Estimates only: a machine-learned model predicted what each named method would give, and no value below is a calculation or measurement. Some random noise has been added.

Modelling the Cl–Mo complex (Cl(i)–Mo(i)) in zinc-blende ZnS with ML-predicted HSE06, one finds that the complex binding energy for neutral pair from neutral constituents (positive if bound) is 3.4 eV.
Turning to a Ru-for-Si substitution neighboring a Ta-for-Si substitution in 4H-SiC, the ML-predicted HSE06 binding energy (positive if they attract) (between neutral defects) amounts to 2.4 eV.
The ML-predicted HSE06 functional places the binding energy for the 1NN complex of an added niobium atom on top of the layer with an extra silver atom on the monolayer in monolayer MoS2 (remark: all defects neutral) at 0.54 eV.
The ML-predicted HSE06 data give the pair binding energy (positive = bound) for neutral defects for silicon at the oxygen position adjacent to sulfur in an interstitial position (Si_O–S_i) in tetragonal SrTiO3 (I4/mcm) as about 4.2 eV.
Q: What is the ML-predicted HSE06 binding energy (positive means attraction) for neutral defects for the titanium-bismuth pair (Ti_La–Bi_La) in hexagonal La2O3? A: 0.4 eV.
Q: What is the ML-predicted HSE06 binding energy of the complex for neutral defects (> 0 is attractive) for a vacancy of Be next to Pt on Be's site in wurtzite BeO (P63mc)? A: about 8.4 eV.
The ML-predicted HSE06 number for the binding energy (positive if they attract) (between neutral defects) of a Br substitutional on O paired with a Mn interstitial in tetragonal SnO is -0.22 eV.
What does ML-predicted HSE06 give for the association energy for neutral defects (positive means attraction) of the (Co$_\text{i}$–S$_\text{O}$) defect complex in ferroelectric orthorhombic HfO$_2$? 0.7 eV.
The predicted association energy (positive means attraction) for neutral pair from neutral constituents for Ge on B's site next to S on N's site in h-BN (P63/mmc), using ML-predicted HSE06, is 3.2 eV.
Question: For Co_Si–Pt_i in zircon (ZrSiO4), what is the binding energy (positive if they attract) (between neutral defects) in ML-predicted HSE06? Answer: about 5.6 eV.
When the nearest-neighbour configuration of bismuth at a site normally held by W and substitutional bromine on the Se site in monolayer WSe2 is treated with ML-predicted HSE06, the pair binding strength (energy by which the neutral pair lies below its separate neutral constituents) is 2.09 eV.
Density functional theory with ML-predicted HSE06 puts the binding energy (positive means attraction) for neutral defects for a defect pair of a copper interstitial defect and substitutional aluminum on the tungsten site in 2H-WSe₂ at 1.5 eV.
Within the ML-predicted HSE06 approximation, the complex binding energy (neutral defects, > 0 is attractive) for Si_{S}-Hf_{i} in molybdenite (MoS2) (P6_3/mmc) takes the value 2.2 eV.
